Surrogate-model predictions

compound	functional	remark	work of interfacial separation [J m⁻²]
hexagonal Tc (0001)/tetragonal MoO₂ (101) interface	ML-predicted r²SCAN+rVV10	-	3.11
tetragonal Mo₂B (001)/cubic VN (100) interface	ML-predicted r²SCAN+rVV10	-	4.23
Fm-3m Ac(100) on Pm-3n W(100)	ML-predicted r²SCAN+rVV10	-	3.17
tetragonal Ni₃P (100)/cubic TiRu (110) interface	ML-predicted r²SCAN+rVV10	-	4.53
P63/mmc Ta2AlC(0001) on P63/mmc NiSb(0001)	ML-predicted r²SCAN+rVV10	-	4.46
rhombohedral Bi (011̄2)/rhombohedral Ga₂O₃ (101̄1) interface	ML-predicted r²SCAN+rVV10	this method failed a lab check: work of separation	0.65
cubic LaZn (100)/trigonal PtSe₂ (0001) interface	ML-predicted r²SCAN+rVV10	-	1.93
tetragonal Zr₅Te₄ (110)/rhombohedral RbLuS₂ (101̄1) interface	ML-predicted r²SCAN+rVV10	this method failed a lab check: work of separation	0.97
hexagonal WC (101̄1)/tetragonal CdGeAs₂ (110) interface	ML-predicted r²SCAN+rVV10	this method failed a lab check: work of separation	2.52
tetragonal Nb₂₁S₈ (110)/3C-Ag (110) interface	ML-predicted r²SCAN+rVV10	-	2.91
rhombohedral InF₃ (101̄4)/monoclinic InTaO₄ (110) interface	ML-predicted r²SCAN+rVV10	-	2.22
hexagonal Hf₃Al₃C₅ (0001)/hexagonal MoS₂ (0001) interface	ML-predicted r²SCAN+rVV10	this method failed a lab check: work of separation	2.11
full-Heusler Co₂MnAl (111)/trigonal Ti₃O (101̄0) interface	ML-predicted r²SCAN+rVV10	-	4.26
Pm-3m NbO(100) on F-43m GaSb(110)	ML-predicted r²SCAN+rVV10	this method failed a lab check: work of separation	2.15
hexagonal NiSb (101̄1)/cubic ScPt (110) interface	ML-predicted r²SCAN+rVV10	-	2.37
orthorhombic perovskite SrNbO₃ (010)/tetragonal CuGaSe₂ (110) interface	ML-predicted r²SCAN+rVV10	this method failed a lab check: work of separation	1.19